# Surrogate-model predictions

| Formula | Method | Remark | Static dielectric constant |
|---|---|---|---|
| amorphous Hf97W3 oxynitride with 48% N | ML-r²SCAN | a learned potential made the glass | 25.0 |
| amorphous Al71Si17Zr12 oxide | ML-r²SCAN | a learned potential made the glass | 9.1 |
| non-crystalline (SiO2)0.621(La2O3)0.193(Y2O3)0.11(Al2O3)0.076 | ML-r²SCAN | a learned potential made the glass | 12.1 |
| non-crystalline Al0.66B0.22Si0.12O1.446N0.076 | ML-r²SCAN | a learned potential made the glass | 6.93 |